Approximate values from a learned model for real and hypothetical materials (not simulated directly)

amorphous Y0.42Zn0.3Ti0.28O1.49 by ML-r2SCAN+rVV10 (remark: a learned potential made the glass) -> ΔE_form -3.17 eV atom⁻¹
NiAl(110)/BiOBr monolayer contact by ML-r2SCAN+rVV10 with HSE06 band edges (remark: this method failed a lab check) -> n-SBH -0.13 eV
In0.0625Ga0.9375As0.6875P0.3125/Hg0.1875Zn0.5625Mg0.25S heterojunction, strained to Si (001) by ML-HSE06 + SOC (remark: this method failed a lab check) -> conduction band discontinuity ΔEc (positive if higher in Hg0.1875Zn0.5625Mg0.25S) -0.29 eV
MgAl2O4(100) (Fd-3m) deposited on K2Te(111) (Fm-3m) by ML-r2SCAN+rVV10 with HSE06 band edges -> valence band discontinuity ΔEv (positive if higher in MgAl2O4) -3.28 eV
largely disordered Zr3Ca on HfSiO4 by ML-DFT-r2SCAN (remark: a learned potential made the glass) -> work of separation with slabs frozen at the interface geometry 3.38 J/m2
amorphous Ti0.8Ta0.2O2.1 on Si by ML-r2SCAN with hybrid band edges (remark: a learned potential made the glass; this method failed a lab check) -> electron injection barrier 0.19 eV
PbF2(111)/Ir(001) interface by ML-r2SCAN+rVV10 with HSE06 band edges -> n-SBH 3.01 eV
Sn2CrVO6 (C2/c) by ML-r2SCAN+U (remark: without LO-TO splitting) -> highest phonon wavenumber at q = 0 (without LO–TO splitting) 737 cm⁻¹
monolayer antimonene on Pb(111) by ML-r2SCAN+rVV10 with HSE06 band edges (remark: this method failed a lab check) -> n-SBH 0.64 eV
CuTe on Si(110) by ML-DFT-r2SCAN -> interface energy E_int 0.58 J/m2
NiAl(110)/α-In2Se3 monolayer (tetrahedral In down) contact by ML-r2SCAN+rVV10 with HSE06 band edges (remark: this method failed a lab check) -> n-SBH 0.56 eV
P21/c XeF4(10-2) on F-43m CdS(110) by ML-r2SCAN+rVV10 with HSE06 band edges -> valence band discontinuity ΔEv (positive if higher in XeF4) -1.96 eV